Estimates for ideal, clean interfaces

1. P6₃/mmc Nb₄AlC₃(0001) covered by R3̄m Ti₈C₅(0001): ML-estimated r²SCAN+rVV10 interfacial work of separation 5.52 J m-2
2. P-3m1 Sb2Te(0001) on P4/mmm TiAl(001): ML-estimated r²SCAN+rVV10 interfacial work of separation 2.8 J m-2